Estimated by a model fitted to DFT

At the surrogate r²SCAN+rVV10 level, Hf₃Te₂(001) [I4/mmm] on a Ti₂AlN(0001) [P6₃/mmc] substrate shows a work of separation of 2.04 J/m².
According to surrogate r²SCAN+rVV10, FeB(210) [Pnma] on a Rh(100) [Fm3̄m] substrate has a work of separation of 4.58 J/m².
At the surrogate r²SCAN+rVV10 level, Pd₂Si(0001) [P6̄2m] on a TiB₂(0001) [P6/mmm] substrate shows a work of separation of 4.72 J/m².
At the surrogate r²SCAN+rVV10 level, OsB₂(110) (ruthenium diboride structure) with a Ca(111) overlayer (remark: this method has passed no lab check, and failed one on pairs that react) shows a work of separation of 2.68 J/m².